Formula & Symmetry & Theory & Result \\
\hline
Ir2CuZn3 & Cmmm & ML-DFT-r2SCAN & plasma frequency ω$_p$ 5.2 eV \\
Er$_3$Co$_{13}$Cu$_{12}$Sn$_4$ & C2/m, No. 12 & ML-DFT-r2SCAN & plasma frequency ω$_p$ 3.0 eV \\
Bi2IrHf5 & P1, #1 & ML-DFT-r2SCAN & plasma frequency ω$_p$ 2.3 eV \\
LaNi$_3$P$_2$ & C2/m, No. 12 & ML-DFT-r2SCAN & plasma frequency ω$_p$ 2.5 eV \\
Ti$_{12}$CuGa$_3$ & P4/mmm, No. 123 & ML-DFT-r2SCAN & plasma frequency ω$_p$ 2.3 eV \\
Ta$_2$Ga$_5$ & P4/mbm, No. 127 & ML-DFT-r2SCAN & plasma frequency ω$_p$ 3.4 eV \\
NaCoRu$_2$C & P4/mmm, No. 123 & ML-DFT-r2SCAN & plasma frequency ω$_p$ 3.3 eV \\
Lu$_2$Au$_3$Sb$_2$ & C2/m, No. 12 & ML-r2SCAN+rVV10 & plasma frequency ω$_p$ 3.6 eV \\
Hf3Ag2Zn & P4/mmm & ML-DFT-r2SCAN & Drude plasma frequency calculated with r2SCAN 3.9 eV \\
Ni$_2$PtCu & I4/mmm, No. 139 & ML-DFT-r2SCAN & plasma frequency ω$_p$ 5.8 eV \\
ScAg$_7$Ge$_2$ & P$\bar{1}$, No. 2 & ML-DFT-r2SCAN & plasma frequency ω$_p$ 3.9 eV \\
Pd$_3$Ag$_2$Si & Cmmm, No. 65 & ML-DFT-r2SCAN & plasma frequency ω$_p$ 5.4 eV \\
ScTiAl$_4$Sn$_{12}$ & Pm, No. 6 & ML-DFT-r2SCAN & plasma frequency ω$_p$ 3.4 eV \\
Gd$_8$CdSb$_2$ & C2/m, No. 12 & ML-DFT-r2SCAN & plasma frequency ω$_p$ 1.7 eV \\
Hf$_2$ZrPt$_5$ & Pbam, No. 55 & ML-DFT-r2SCAN & plasma frequency ω$_p$ 3.0 eV \\
Sc$_2$Zn$_3$Au & Fmmm, No. 69 & ML-DFT-r2SCAN & plasma frequency ω$_p$ 4.4 eV \\
SmRuP & P$\bar{6}$2m, No. 189 & ML-DFT-r2SCAN & plasma frequency ω$_p$ 3.4 eV \\
Ba$_6$Ni$_2$WS$_{12}$ & P4/mmm, No. 123 & ML-r2SCAN+U & plasma frequency ω$_p$ 1.7 eV \\
Sc$_6$SiS$_4$ & C2/m, No. 12 & ML-r2SCAN, from the Fermi surface & average plasma frequency ω$_p$ 2.6 eV \\
Y$_4$TiGa$_3$ & P$\bar{3}$1m, No. 162 & ML-DFT-r2SCAN & plasma frequency ω$_p$ 1.8 eV \\
HfCu2Au & Pmmn & ML-DFT-r2SCAN & plasma frequency ω$_p$ 4.5 eV \\
CaRhSi$_3$ & I4mm, No. 107 & ML-DFT-r2SCAN & plasma frequency ω$_p$ 4.6 eV \\
TiTaAuN & P6$_3$mc, No. 186 & ML-r2SCAN, from the Fermi surface & average plasma frequency ω$_p$ 4.2 eV \\
NbW5Mo2 & I4/mmm & ML-DFT-r2SCAN & plasma frequency ω$_p$ 7.0 eV \\